Machine-learning estimates for real and hypothetical materials (not calculations).

compound, functional, interface energy [J/m²]
CaGe/β-Ga2O3(001) metal-semiconductor junction, ML-r2SCAN meta-GGA, -2.37
LaSi2 on GaAs(110), ML-r2SCAN meta-GGA, -0.07
platinum silicide/zinc sulfide (001) metal-semiconductor junction, ML-r2SCAN meta-GGA, 1.09
PtSn2/gallium arsenide (110) metal-semiconductor junction, ML-r2SCAN meta-GGA, 0.82
Ni3Sn4 on ZnS(001), ML-r2SCAN meta-GGA, 0.97
Ta2B on diamond(110), ML-r2SCAN meta-GGA, 4.01
PdCu3/gallium nitride (000-1) metal-semiconductor junction, ML-r2SCAN meta-GGA, 1.49
WIr on ZnSe(001), ML-r2SCAN meta-GGA, 1.79
Y3Si5/4H-SiC(0001) metal-semiconductor junction, ML-r2SCAN meta-GGA, 1.64
YGe/indium phosphide (110) metal-semiconductor junction, ML-r2SCAN meta-GGA, -0.45
Nb3Te/zinc oxide (0001) metal-semiconductor junction, ML-r2SCAN meta-GGA, -1.62
HfNi2Si2/cadmium sulfide (0001) metal-semiconductor junction, ML-r2SCAN meta-GGA, 0.28
TaCr2/indium arsenide (110) metal-semiconductor junction, ML-r2SCAN meta-GGA, 0.98
Pd2Si on H-terminated diamond(001), ML-r2SCAN meta-GGA, 1.57
NbCr2/cadmium sulfide (10-10) metal-semiconductor junction, ML-r2SCAN meta-GGA, 0.38
"Nb3Rh/silicon(111) metal-semiconductor junction, with F segregation", ML-r2SCAN meta-GGA, -1.11
niobium monoboride/zinc telluride (001) metal-semiconductor junction, ML-r2SCAN meta-GGA, 1.70
zirconium diboride/gallium nitride (10-10) metal-semiconductor junction, ML-r2SCAN meta-GGA, 1.70
ScRu/zinc telluride (110) metal-semiconductor junction, ML-r2SCAN meta-GGA, -0.31
scandium monosilicide/gallium nitride (0001) metal-semiconductor junction, ML-r2SCAN meta-GGA, -0.37
molybdenum monoboride/gallium nitride (000-1) metal-semiconductor junction, ML-r2SCAN meta-GGA, 2.13
YGa on AlGaAs2(110), ML-r2SCAN meta-GGA, -0.49
Pd2As/O-terminated diamond(110) metal-semiconductor junction, ML-r2SCAN meta-GGA, 2.24
scandium dodecaboride/aluminum nitride (000-1) metal-semiconductor junction, ML-r2SCAN meta-GGA, 1.79